Estimates from a network trained on simulations for possibly hypothetical materials (not first-principles results)

Calculations on Mg2In2SeS4 (space group P-3m1, No. 164) with ML-r2SCAN yield a r2SCAN-BTE orientationally averaged lattice thermal conductivity at 300 K in the isotopically pure limit of 6.0 W m⁻¹ K⁻¹.